Estimated by a model fitted to DFT

According to surrogate hybrid DFT (HSE06), a vanadium interstitial defect paired with a substitutional Y impurity at the Ti site in rutile titanium dioxide (remark: shallow levels aren't counted) has an E(3+/2+) - E_VBM of 0.28 eV. At the estimated hybrid DFT (HSE06) level, the vacancy–Cl complex (v_N–Cl_N) in hexagonal boron nitride (remark: shallow levels aren't counted) shows an E(3+/2+) - E_VBM of 0.98 eV. At the estimated hybrid DFT (HSE06) level, Re on Zr's site next to interstitial H in monoclinic ZrO2 in P21/c (remark: shallow levels aren't counted) shows an E(0/-) - E_VBM of 4.04 eV. At the surrogate hybrid DFT (HSE06) level, the Se–Be complex (Se_O–Be_Zn) in B4 zinc oxide (remark: shallow levels aren't counted) shows an E(4+/3+) - E_VBM of 0.04 eV.